Calculated results with some random noise added

β-Si3N4 [P63/m], phosphorus on the silicon site beside hafnium at a silicon site | approximate HSE06 (remark: some electrons of Hf_Si–P_Si(-5) may be the host's own; Hf_Si–P_Si(-5) may not be converged; some electrons of Hf_Si(-2) may be the host's own; some electrons of P_Si(-3) may be the host's own) | binding energy when E_F lies at the conduction band's bottom 0.21 eV
anatase TiO2 [I41/amd], N-on-O substitution in the first coordination shell of the Al_Ti substitutional defect | approximate HSE06 (remark: Al_Ti–N_O(+6) may not be converged) | E(+6/+4) − E_VBM 1.63 eV
wurtzite AlN [P63mc], Hf_Al substitution next to substitutional Y on the Al sublattice | approximate HSE06 | +1/0 level below the conduction band minimum 1.11 eV
zircon-type HfSiO4, La on the Hf sublattice next to an interstitial H atom | approximate HSE06 | binding energy for E_F pinned at the valence band's top 0.12 eV
zinc-blende GaAs, Ga monovacancy next to H at an interstitial site | approximate HSE06 (remark: v_Ga–H_i can rearrange into a lower defect) | transition level above valence band (-1/-2) 0.68 eV
alpha-Al2O3, Mg on Al's site next to Zn on Al's site | approximate HSE06 | ε(-1/-2) referenced to the valence band edge 1.19 eV
Hf0.5Zr0.5O2 in hafnia's polar orthorhombic form, with Hf and Zr in alternate (001) planes, Al_Zr-W_Hf complex | approximate HSE06 | ε(0/-1) referenced to the valence band edge 3.63 eV
4H-SiC, nearest-neighbour configuration of the Si vacancy and As on the Si sublattice | approximate HSE06 (remark: As_Si–v_Si can rearrange into a lower defect; v_Si(-4) may not be converged; v_Si can rearrange into a lower defect) | association energy for As_Si(+1) + v_Si(-4) → As_Si–v_Si(-3) 1.77 eV
monoclinic HfO2 [P21/c], In in place of one Hf atom paired with N replacing an O atom | approximate HSE06 | defect-pair binding energy for In_Hf(0) + N_O(+4) → In_Hf–N_O(+4) 1.93 eV
monoclinic ZrO2 [P21/c], Y substituting for Zr beside a Si atom occupying a Zr site | approximate HSE06 (remark: the host may rearrange around Si_Zr–Y_Zr(+1)) | ε(+1/0) − E_V 0.32 eV
rhombohedral LaAlO3, vacancy left by a missing La atom and N at a site normally held by O on neighbouring sites | approximate HSE06 | pair binding energy (N_O(+3) + v_La(-1) → N_O–v_La(+2)) 4.52 eV
bixbyite Y2O3, N at a site normally held by O with the O monovacancy as its nearest neighbour | approximate HSE06 | neutral complex dissociation energy 1.54 eV
zinc-blende GaSb [F-43m], Ga on Sb's site | approximate HSE06 (remark: Ga_Sb(0) may not be converged; Ga_Sb(-1) may not be converged) | 0/-1 thermodynamic level (from VBM) -0.02 eV
Si-I, one Sn atom in place of a host Si atom as a nearest neighbour of S substituting for Si | approximate HSE06 | binding energy associated with S_Si(0) + Sn_Si(0) → S_Si–Sn_Si(0) 0.17 eV
C [Fd-3m], N_C-Sn_C complex | approximate HSE06 | thermodynamic charge transition level (0/-1) from the valence band 3.78 eV
wurtzite ZnO, Ga_Zn-V_Zn complex | approximate HSE06 | complex binding energy, Ga_Zn(+1) + v_Zn(-1) → Ga_Zn–v_Zn(0) 0.58 eV
Sc2O3 [Ia-3], -3 state of B_Sc + V_Sc complex, bixbyite | approximate HSE06 | migration energy (in all three dimensions) 3.08 eV
fluorite CaF2, complex of yttrium replacing a calcium atom and an extra, interstitial fluorine atom | approximate HSE06 | stabilization energy of the pair in Y_Ca(+1) + F_i(0) → Y_Ca–F_i(+1) 0.16 eV
wurtzite GaN, F-on-N substitution immediately neighbouring F substituting for N | approximate HSE06 | binding energy of the complex formed via F_N(0) + F_N(+2) → F_N–F_N(+2) 1.05 eV
rutile GeO2, one F atom in place of a host O atom directly beside the O vacancy | approximate HSE06 | binding energy (positive if they attract) (F_O(+1) + v_O(+2) → F_O–v_O(+3)) -0.5 eV
crystalline InGaZnO4, with Ga and Zn ordered in rows, W on the In sublattice immediately neighbouring the Zn monovacancy | approximate HSE06 | transition level above valence band (+2/+1) 0.06 eV
β-Ga2O3, nearest-neighbour configuration of a single H interstitial and one Sn atom in place of a host Ga atom | approximate HSE06 | (+2/0) level measured from the valence band maximum 3.99 eV
bulk 2H-WS2, vacancy of S next to a vacancy of W | approximate HSE06 | defect-pair binding energy for v_S(0) + v_W(0) → v_S–v_W(0) 2.24 eV
zinc-blende CdTe, 0 state of interstitial Pd atoms | approximate HSE06 | hopping barrier for long-range diffusion (in all three dimensions) 0.6 eV
bixbyite In2O3, interstitial H next to interstitial O | approximate HSE06 | binding energy (positive if they attract) (Fermi level at the conduction band's bottom) 1.11 eV
zircon, ZrSiO4, P occupying one Si site immediately neighbouring N occupying one O site | approximate HSE06 | +2/+1 thermodynamic level below the CBM 5.37 eV
Ge-I, nearest-neighbour pair of the O_i defect and Al substituting for Ge | approximate HSE06 | energy released by the reaction Al_Ge(-1) + O_i(0) → Al_Ge–O_i(-1) 0.57 eV
zinc-blende ZnS, mobile interstitial Ag in charge state +1 | approximate r2SCAN | kinetic barrier to long-range diffusion (in all three dimensions) 0.09 eV